Zn₂AgLa₂ (space group P4/mbm) by ML-r²SCAN → smallest eigenvalue of the unscreened plasma frequency tensor 3.1 eV
Ni₅LaSi₂ (space group Immm) by ML-r²SCAN → smallest eigenvalue of the unscreened plasma frequency tensor 2.8 eV